the Sb(01-12)/1L-SnS junction was studied in ML-r2SCAN+rVV10, where its unrelaxed W_sep equals 0.43 J/m2.
Within ML-r2SCAN with HSE06 band edges, F on O's site in Cs3Y(PO4)2 [P21] (in the growth that favours it most) (remark: further charges may be stable) is found to have a formation energy with the Fermi level at midgap of 0.67 eV.
RbMgBe3F9 [P-6c2] was studied in ML-r2SCAN, where its effective hole mass equals 15.9 mₑ.
Within ML-r2SCAN, Lu7YTa8O32 [C2] (remark: without LO-TO splitting) is found to have an ω_max(Γ) of 839 cm-1.
Within ML-r2SCAN, Mg2Au on AlAs(110) is found to have an energy per unit interface area of 0.63 J/m2.
Within ML-r2SCAN, a dilute Bi solute in alpha-chromium is found to have an E_sol relative to the pure solute element of 2.97 eV.
Within ML-r2SCAN+U, MnAlNbO5 [P-1] is found to have a predicted energy gap of 2.53 eV.
amorphous Zr60Ga31Ti9 oxide was studied in ML-r2SCAN with HSE06's shift (remark: a learned potential made the glass; this method failed a lab check), where its predicted Tauc gap energy ET equals 4.59 eV.
Te57Ge33Sb10 glass was studied in ML-r2SCAN+D3 (remark: a learned potential made the glass), where its predicted band gap Eg excluding band-tail states equals 0.93 eV.
Bi4Se3(0001)/RbLuO2(0001) was studied in ML-r2SCAN+rVV10 (remark: this method failed a lab check), where its work of separation (WoS) equals 0.36 J/m2.
Zn5Ni24FeO30 [C2/m] was studied in ML-r2SCAN+U, where its effective hole mass equals 13.6 mₑ.
Within ML-r2SCAN with HSE06 band edges, BeCu on Ge(111) (remark: this method failed a lab check) is found to have a Schottky barrier to the conduction band of 0.64 eV.
Within ML-r2SCAN, a (001)-oriented U7NiGe7Rh2 surface [P42/nmc] is found to have a vacuum work function of 3.44 eV.
The (221) surface of Ti6Ga5Co5Tc4 [P4/mmm] was studied in ML-r2SCAN, where its vacuum work function equals 4.21 eV.
Within ML-r2SCAN+rVV10 with HSE06 band edges, ZnF2(110) with a W(110) overlayer is found to have a Schottky barrier to the conduction band of 1.65 eV.
Within ML-r2SCAN+rVV10, a neutral O-site vacancy (V_O) in Na2Tl3AgO6 [P1] (oxygen chemical potential at its upper limit) is found to have a formation enthalpy of 1.50 eV.
Within an ML model of a learned potential, Se66As24W10 glass is found to have a mass density of 4.36 g/cc.
LaSc0.75Y0.25O3/Ba0.5Ca0.5TiO3 on GdScO3(001) was studied in an ML model of a dielectric-dependent hybrid+SOC (remark: this method failed a lab check), where its valence band offset (LaSc0.75Y0.25O3 relative to Ba0.5Ca0.5TiO3) equals -0.16 eV.
Within ML-r2SCAN+rVV10, C16H13ClO3S [P-1] is found to have a predicted energy gap of 3.29 eV.
Within ML-r2SCAN, Sc4MgS7 [P-4] is found to have a rigidity modulus of 41.0 GPa.
Within ML-RPBE, the (100) surface of Y14InPb [P4/mmm] is found to have an adsorption energy of OH calculated with the RPBE functional of -2.57 eV.
Within ML-r2SCAN, a (111)-oriented dicalcium silicate surface [Fddd] (from the bulk band edges) is found to have an ionization energy of 4.13 eV.
ZnAuThTe3 [Cmcm] was studied in ML-r2SCAN+rVV10, where its effective hole mass equals 0.54 mₑ.
LaAlO3(11−20) with an AgMg(110) overlayer was studied in ML-r2SCAN+rVV10 (remark: this method failed a lab check), where its interfacial cleavage energy equals 1.10 J/m2.